Approximate values from a learned model for known or invented materials (not first-principles results):

ML-r2SCANh gives MgCoSc (space group F-43m) a predicted band gap of 0.00 eV. ML-r2SCAN+rVV10 gives AlZn2RbTe4 (space group I-42m) a predicted band gap of 1.66 eV. ML-r²SCAN predicts that Zn3CoNb2 (space group P4/mbm) has a predicted band gap of 0.00 eV. ML-r²SCAN predicts that TiTaRu2IrGeSi (space group Cc) has a predicted band gap of 0.57 eV.